Estimates, from a fitted model

ML-estimated electrical resistivity [μΩ·cm]:
hexagonal CeMn6Ge4 (P-6m2) is 163
Y(Co$_{2}$Si)$_{2}$ is 80
Ba$_{3}$NaP is 211
BaBi$_{2}$Ru$_{2}$ is 104
Ba$_{2}$SnGe$_{2}$ (P4/mbm) is 115
LaErSb is 175
Na$_{4}$Ag$_{3}$Ge$_{20}$ is 89
TbB$_{2}$Au$_{2}$C is 83
AlNi$_{3}$B$_{13}$C$_{4}$ is 72
TiNi$_{3}$CS$_{3}$ is 86
TbCoN is 123
LaAgSi$_{3}$ is 37.8
GdAl$_{0.5}$Si$_{1.5}$ is 74
TbPd2Ge2 is 38.2
LuB$_{2}$Rh$_{2}$C is 44.5
Al$_{3}$S is 31.0
YNb$_{2}$N$_{4}$ is 197
SrVS$_{3}$ is 498
DyNi2B2Ru is 49.7
HfC$_{0.94}$O$_{0.06}$ (Fm$\bar{3}$m) is 36.1
Zr$_{2}$Te$_{2}$As is 107
TmNiGe3 is 41.8
EuIr$_{2}$Ge$_{4}$ is 362
Cu$_{2}$W (Pmn2$_{1}$) is 26.4
Mn2Re3Ge2P6 is 144
Ce5Sb3 is 358